Estimates for ideal, clean interfaces

With ML-estimated r2SCAN+rVV10, we obtain for Fm-3m Al(111) on P-3m1 Ti2O(10-10) an interface separation energy of 3.92 J m-2.

With ML-estimated r2SCAN+rVV10, we obtain for Fm-3m Rh(111) on Pm-3n W(110) an interface separation energy of 5.69 J m-2.